compound; space group; theory; elastic stiffness C13 [GPa]
orthorhombic Y3Ti2Pt3; Immm, No. 71; ML-r2SCAN; 85
orthorhombic ordered Zn0.25Cd0.75F2; C222, No. 21; ML-r2SCAN+U; 58
Ta3NbRu2; Cmmm; ML-r2SCAN; 172
BaZn2V2O8; R-3; ML-r2SCAN+U; 47
tetragonal LaAlZn5Ni8; I4mm, No. 107; ML-r2SCAN; 119
tetragonal Sr2Pd3IrSn4; P-4m2, No. 115; ML-r2SCAN; 80
Cs6Cd6Te11; Pbam; ML-r2SCAN+rVV10 and r2SCAN; 11
rhombohedral Cs3SiAg3F12; R-3, No. 148; ML-r2SCAN; 26
monoclinic La4Ag2Si; C2/m, No. 12; ML-r2SCAN; 34
TiAs3C3SeS16; P1; ML-r2SCAN+rVV10; 9
Ba(CH3)(BH4)2; Pnma; ML-r2SCAN; 10
monoclinic La4Nb2TlAu4; C2/m, No. 12; ML-r2SCAN; 55
hexagonal ordered VMo5.25W0.75Rh; P-6m2, No. 187; ML-r2SCAN; 179
Ca6NbPt; Amm2; ML-r2SCAN+rVV10; 16
CrIn18BiPd5Rh15; R3m; ML-r2SCAN; 106
triclinic Ni2PtSe4; P-1, No. 2; ML-r2SCAN; 57